Surrogate-model predictions for materials that may not exist (not simulated directly).

Sc3ZnC4 (space group Immm), (110) surface
functional: ML-r²SCAN+rVV10
γ_surf: 1.71 J m⁻²

SrAsO (space group P21/m), (10-1) surface
functional: ML-DFT (r2SCAN)
γ_surf: 0.47 J m⁻²